Calculated results with some random noise added

wurtzite AlN in P63mc, O on N's site next to a vacancy of Al by approximate hybrid DFT (HSE06) -> (0/1+) CTL above the VBM 1.16 eV
diamond cubic Si in Fd-3m, Zn on Si's site next to interstitial Co by approximate hybrid DFT (HSE06) -> E_bind (Zn_Si^{1-} + Co_i^{1+} ⇌ (Zn_Si-Co_i)^{0}, positive if bound) 1.05 eV
bcc columbium, interstitial C diffusion by approximate DFT (r2SCAN) -> three-dimensional migration energy 1.07 eV
C in Fd-3m, Ge on C's site next to N on C's site by approximate hybrid DFT (HSE06) -> E_bind (Fermi energy at mid-gap, positive if bound) 0.85 eV
zincblende gallium monophosphide in F-43m, vacancy-Te pair (Va_Ga–Te_P) by approximate hybrid DFT (HSE06) -> (2-/1-) CTL below the CBM 1.52 eV
monoclinic ZrO2 in P21/c, Al on Zr's site next to Ca on Zr's site by approximate hybrid DFT (HSE06) (remark: the host may rearrange around Al_Zr–Ca_Zr(+1); a lower state of Al_Zr–Ca_Zr(+1) may be missing; the host may rearrange around Al_Zr(+1); the host may rearrange around Ca_Zr(0)) -> E_bind (Al_Zr^{1+} + Ca_Zr^{0} ⇌ (Al_Zr-Ca_Zr)^{1+}, positive if bound) 1.4 eV
2H-moly disulfide, Cl-C pair (Cl_S–C_S) by approximate hybrid DFT (HSE06) -> E_bind (C_S^{1-} + Cl_S^{0} ⇌ (C_S-Cl_S)^{1-}, positive if bound) 1.05 eV
wurtzite gallium mononitride, vacancy-Be pair (Va_Ga–Be_Ga) by approximate hybrid DFT (HSE06) (remark: Be_Ga–v_Ga(-4) may not be converged; Be_Ga–v_Ga can rearrange into a lower defect) -> E_bind (Be_Ga^{1-} + Va_Ga^{3-} ⇌ (Be_Ga-Va_Ga)^{4-}, positive if bound) -1.65 eV
Sc2O3 in Ia-3, C migration by the interstitial mechanism, bixbyite, charge -2 by approximate hybrid DFT (HSE06) -> three-dimensional migration energy 2.43 eV
sphalerite zinc telluride, zinc divacancy (Va_Zn–Va_Zn) by approximate hybrid DFT (HSE06) (remark: v_Zn–v_Zn can rearrange into a lower defect) -> (4-/3-) CTL above the VBM 1.62 eV
bixbyite diindium trioxide in Ia-3, Zr-Mo pair (Zr_In–Mo_In) by approximate hybrid DFT (HSE06) -> (2+/3+) CTL above the VBM 2.32 eV
monoclinic HfO2 in P21/c, S on O's site next to interstitial H by approximate hybrid DFT (HSE06) (remark: a level of S_O–H_i may be missing) -> E_bind (S_O^{0} + H_i^{1+} ⇌ (S_O-H_i)^{1+}, positive if bound) 0.4 eV
MgO in Fm-3m, vacancy of O next to interstitial H by approximate hybrid DFT (HSE06) (remark: the atom fills the vacancy; at or just beyond a band edge in HSE06) -> (1-/1+) CTL above the VBM 6.51 eV
bixbyite yttrium sesquioxide, interstitial Pt diffusion, charge state 0 by approximate hybrid DFT (HSE06) -> three-dimensional migration energy 1.3 eV
rutile germanium(IV) oxide, As-As pair (As_Ge–As_Ge) by approximate hybrid DFT (HSE06) -> E_bind (As_Ge^{1+} + As_Ge^{1+} ⇌ (As_Ge-As_Ge)^{2+}, positive if bound) -0.01 eV
alpha-aluminum(III) oxide in R-3c, Y-La pair (Y_Al–La_Al) by approximate hybrid DFT (HSE06) -> (1+/2+) CTL below the CBM 7.76 eV
zincblende gallium(III) antimonide, H-vacancy pair (H_i–Va_Sb) by approximate hybrid DFT (HSE06) (remark: v_Sb–H_i can rearrange into a lower defect; v_Sb can rearrange into a lower defect) -> E_bind (Fermi energy at mid-gap, positive if bound) 2.16 eV
3C-carborundum, O-O pair (O_C–O_C) by approximate hybrid DFT (HSE06) -> E_bind (neutral pair from neutral constituents, positive if bound) 0.63 eV
CuAu-type In0.5Ga0.5As, Sn-Si pair (Sn_In–Si_Ga), alloy with ordered site occupancy by approximate hybrid DFT (HSE06) -> E_bind (Fermi energy at the valence band edge, positive if bound) -0.24 eV
anatase titanium(IV) oxide, Ti-vacancy-assisted migration of Ti-site Mg, charge state -6 by approximate DFT (r2SCAN) (remark: The guest and the vacancy have formal charges of one sign, so they may repel, and be kept together only by the definition) -> [0 1 0] migration barrier 2.02 eV
monoclinic gallium sesquioxide, Si-N pair (Si_Ga–N_O) by approximate hybrid DFT (HSE06) -> (1+/2+) CTL above the VBM 0.7 eV
indium gallium zinc oxide in P2/m, Mg-F pair (Mg_Zn–F_O), alloy with ordered site occupancy by approximate hybrid DFT (HSE06) -> E_bind (F_O^{1+} + Mg_Zn^{0} ⇌ (F_O-Mg_Zn)^{1+}, positive if bound) 0.07 eV
zincblende aluminium arsenide, interstitial He diffusion, charge state 0 by approximate DFT (r2SCAN) -> three-dimensional migration energy 0.61 eV
hexagonal lanthanum sesquioxide, interstitial Fe diffusion, charge state +3, unpaired electrons: 5 by approximate hybrid DFT (HSE06) (remark: The lowest form's or the saddle's largest moves, in the smaller cell and then in HSE06, add up to over 0.8 Å, so HSE06's value is less sure) -> migration energy barrier Em parallel to the (0 0 1) plane 1.51 eV
sinoite (disilicon dinitride oxide), O-O pair (O_N–O_N) by approximate hybrid DFT (HSE06) (remark: the host may rearrange around O_N–O_N(-1)) -> (2-/1-) CTL above the VBM 5.27 eV
beta-trisilicon tetranitride, Si-B pair (Si_N–B_Si) by approximate hybrid DFT (HSE06) (remark: B_Si–Si_N(0) can rearrange into a lower defect; B_Si–Si_N can rearrange into a lower defect) -> E_bind (Fermi energy at mid-gap, positive if bound) 1.8 eV
wurtzite beryllium monoxide, vacancy-B pair (Va_Be–B_Be) by approximate hybrid DFT (HSE06) -> E_bind (Fermi energy at mid-gap, positive if bound) 1.17 eV
rutile tin(IV) oxide in P4_2/mnm, H-Ga pair (H_i–Ga_Sn) by approximate hybrid DFT (HSE06) -> E_bind (Ga_Sn^{1-} + H_i^{1+} ⇌ (Ga_Sn-H_i)^{0}, positive if bound) 0.87 eV
α-quartz silicon(IV) oxide, S-Mg pair (S_O–Mg_Si) by approximate hybrid DFT (HSE06) (remark: the host may rearrange around Mg_Si(0)) -> E_bind (neutral pair from neutral constituents, positive if bound) 4.01 eV
zircon-type hafnium(IV) silicate, interstitial Ti diffusion, charge state +2, unpaired electrons: 2 by approximate DFT (r2SCAN) -> [0 0 1] migration barrier 0.31 eV
Cu2O in Pn-3m, Cl on O's site next to a vacancy of Cu by approximate hybrid DFT (HSE06) (remark: the host may rearrange around v_Cu(0)) -> E_bind (Fermi energy at the valence band edge, positive if bound) 1.44 eV
ordered Hf0.5Zr0.5O2 in Pc, Sr-Al pair (Sr_Hf–Al_Hf), alloy with ordered site occupancy by approximate hybrid DFT (HSE06) (remark: the host may rearrange around Al_Hf–Sr_Hf(-1)) -> (3-/1-) CTL above the VBM 2.13 eV